Compound  Symmetry  Theory  Result
tetragonal V4Mn3Rh  #123  ML-r²SCAN  C12 54 GPa
KLiO  P4/nmm  ML-DD-r2SCANH  energy by which the lowest direct gap exceeds the band gap with the DD-r2SCANH functional 0.019 eV
tetragonal K2Li2SnSe4  #121  ML-r2SCAN+rVV10  in-plane (ab) hole effective mass 1.14 m₀
orthorhombic SbYO4  #65  ML-r²SCAN  C13 122 GPa